These calculated values have been blurred a little, so none is exact

bixbyite Sc2O3, Mg_Sc-V_O complex by approximate HSE06 -> +1/0 level relative to the VBM 4.16 eV
zincblende AlAs in F-43m, cubic, vanadium interstitial migration, q=0, unpaired electrons: 5 by approximate DFT-r2SCAN -> migration barrier (in all three dimensions) 0.81 eV
β-Ga2O3 in C2/m, In on Ga's site next to a vacancy of Ga by approximate HSE06 (remark: In_Ga–v_Ga(+1) can rearrange into a lower defect; In_Ga–v_Ga can rearrange into a lower defect; the host may rearrange around In_Ga–v_Ga(+1)) -> thermodynamic +1/0 level above the valence band 0.99 eV
TiSi2, Zr_Ti with a neighbouring V_Ti, C54 by approximate r2SCAN -> long-range migration barrier (in all three dimensions) 4.43 eV
polar orthorhombic HfO2, -2 state of vacancy-mediated C_O (V_O partner) by approximate r2SCAN -> activation energy for migration (along [0 0 1]) 3.2 eV
α-SnO in P4/nmm, N on the O site beside a F_O substitution by approximate HSE06 -> binding energy of the complex formed via F_O(+1) + N_O(-1) → F_O–N_O(0) 0.57 eV
corundum (Al2O3), complex of substitutional Y on the Al site and Zn occupying one Al site at nearest-neighbour separation by approximate HSE06 -> thermodynamic 0/-1 level above the valence band 1.51 eV
C in Fd-3m, Cu_i in the +1 charge state, diamond-cubic by approximate r2SCAN (remark: The lowest form's or the saddle's largest moves, in the smaller cell and then in HSE06, add up to over 0.8 Å, so HSE06's value is less sure) -> migration enthalpy (in all three dimensions) 0.65 eV
α-quartz SiO2, complex of a boron atom occupying a silicon site and nitrogen on the oxygen site by approximate HSE06 -> association energy for B_Si(-1) + N_O(-1) → B_Si–N_O(-2) -1.82 eV
silicon, single Sb atom replacing Si as a nearest neighbour of Sb on the Si sublattice by approximate HSE06 -> binding energy at E_F = the valence band's top -0.45 eV
4H-SiC in P63mc, nearest-neighbor pair of interstitial H and a missing C atom by approximate HSE06 -> binding energy for v_C(+2) + H_i(+1) → v_C–H_i(+3) 0.7 eV
wurtzite GaN, B_Ga-V_Ga pair by approximate HSE06 (remark: B_Ga–v_Ga can rearrange into a lower defect) -> location of ε(-1/-2) above the valence band edge 1.42 eV
Ge in Fd-3m, -2 state of Te_Ge bound to a nearest-neighbour Ge vacancy, diamond-cubic by approximate HSE06 -> hopping barrier for long-range diffusion (in all three dimensions) 1.35 eV
bulk hexagonal BN, Mg atom occupying a B site beside a C atom occupying a N site by approximate HSE06 -> binding energy (positive if they attract) (C_N(0) + Mg_B(0) → C_N–Mg_B(0)) 1.18 eV
wurtzite BeO, vacancy left by a missing Be atom paired with the Li-on-Be substitution at nearest-neighbour distance by approximate HSE06 (remark: Li_Be–v_Be(+2) can rearrange into a lower defect; the host may rearrange around Li_Be–v_Be(+2); Li_Be–v_Be(+1) can rearrange into a lower defect; Li_Be–v_Be can rearrange into a lower defect) -> ε(+2/+1) referenced to the valence band edge 0.03 eV
BAs in F-43m, scandium hopping via vacancies, zinc-blende, on B's site, paired with a vacancy of B, charge -3 by approximate r2SCAN -> activation energy for migration (in all three dimensions) 3.31 eV